rhombohedral Rb3Au3Sn2 [R-3m] / ML-r2SCAN+rVV10 / electron effective mass for density of states calculations 0.61 m_e
triclinic C11H11CaNO7 [P-1] / ML-r2SCAN+rVV10 / electron effective mass for density of states calculations 7.1 m_e
monoclinic Na2NbH2F8 [C2/m] / ML-r2SCAN / electron effective mass for density of states calculations 23.5 m_e
monoclinic Dy2VO5 [P21/c] / ML-r2SCAN+U / electron effective mass for density of states calculations 7.2 m_e
triclinic Si12Li44Cl12In2N6O4 [P-1] / ML-r2SCAN+rVV10 / electron effective mass for density of states calculations 1.32 m_e
triclinic SrAgBSe2S3 [P-1] / ML-r2SCAN / electron effective mass for density of states calculations 1.43 m_e
monoclinic V2FePdGe2 [Pm] / ML-r2SCAN / electron effective mass for density of states calculations 1.21 m_e
CaSr2ZrO5 [Immm] / ML-r2SCAN / electron effective mass for density of states calculations 0.96 m_e
triclinic KSi4O3SeF9 [P-1] / ML-r2SCAN+rVV10 / electron effective mass for density of states calculations 1.60 m_e
triclinic B7H8CuAs4S2 [P-1] / ML-r2SCAN+rVV10 / electron effective mass for density of states calculations 2.00 m_e
triclinic Mg2FeNb2O8 [P-1] / ML-r2SCAN+U / electron effective mass for density of states calculations 6.8 m_e
tetragonal K2Sr28Ge7Se38 [I4] / ML-r2SCAN+rVV10 / electron effective mass for density of states calculations 1.51 m_e
triclinic Br8H11Cl2NPtSe [P-1] / ML-r2SCAN+rVV10 / electron effective mass for density of states calculations 2.04 m_e
tetragonal SrAu2F8 [I-4] / ML-r2SCAN / electron effective mass for density of states calculations 15.2 m_e
orthorhombic YNa2F5 [Pnma] / ML-r2SCAN / electron effective mass for density of states calculations 0.58 m_e
tetragonal CrVMnO6 [P42nm] / ML-r2SCAN+U / electron effective mass for density of states calculations 3.0 m_e